# Approximate values from a learned model for real and hypothetical materials (not first-principles results)

We ran ML-r2SCAN+rVV10 on orthorhombic La₂YTe₄ (space group Cmcm, no. 63) and found that its lowest plasmon energy is 13.1 eV.
We ran ML-r2SCAN meta-GGA on orthorhombic Ca₃Au₂Ga₃ (space group Cmcm, no. 63) and found that its lowest plasmon energy is 12.2 eV.
We ran ML-r2SCAN meta-GGA on hexagonal NaCaLa₄Ru₂N₂ (space group P6₃mc, no. 186) and found that its lowest plasmon energy is 10.3 eV.
When monoclinic PtAgAu₃ (space group C2/c, no. 15) is calculated with ML-r2SCAN meta-GGA, the lowest plasmon energy is 22.8 eV.